Surrogate-model predictions.

With ML-DFT (r2SCAN), we obtain for BeZnS2(100) surface (Pna21, #33) a surface energy per unit area of 0.54 J m-2.